Approximate values from a learned model for real and hypothetical materials:

At the ML-r2SCAN level, amorphous Sb96Ag4 oxide (remark: a learned potential made the glass) shows an ε$_s$ of 15.6.

At the ML-r2SCAN level, glassy Lu$_{0.37}$Si$_{0.34}$Ta$_{0.29}$O$_x$ (remark: a learned potential made the glass) shows an ε$_s$ of 11.0.

At the ML-r2SCAN level, glassy Ag–Se (41 at.% Ag and 59 at.% Se) (remark: a learned potential made the glass) shows an ε$_s$ of 21.6.

At the ML-r2SCAN level, glassy Ge–Si–Sb–Se (9 at.% Ge, 14 at.% Si, 6 at.% Sb and 71 at.% Se) (remark: a learned potential made the glass) shows an ε$_s$ of 8.2.